Source of all values: a machine-learned model estimating the named method's output, not calculations or measurements. Some random noise has been added.

For the vacancy-dopant cluster InGe3V in silicon (remark: all defects neutral), the overall binding energy expected from ML-predicted HSE06 is 3.29 eV.
[ML-predicted HSE06] The neutral-pair binding energy for a pair of adjacent defects in SiGe, ordered as zinc blende (the real alloy is random) comprising Ta occupying one Ge site and interstitial Cu is about 0.9 eV.
Modelling the In_Si substitutional defect and Mg on a host lattice site side by side in silicon with ML-predicted HSE06, one finds that the pair binding strength (energy by which the neutral pair lies below its separate neutral constituents) is 0.50 eV.
At the ML-predicted HSE06 level, the binding energy (neutral pair relative to its separate neutral parts, positive if bound) for S on a host lattice site directly beside Ru on the Ge sublattice in Ge (Fd-3m) is 2.22 eV.
